{"formula": "amorphous Ge46As18Te36", "xc": "an ML model of a learned potential", "specific mass [g/cm^3]": 5.22}